Approximate values from a learned model for known or invented materials.

(110)-oriented Be$_2$CO$_4$ surface (I$\bar{4}$2d), from the bulk band edges by ML-r2SCAN => ionization potential 8.77 eV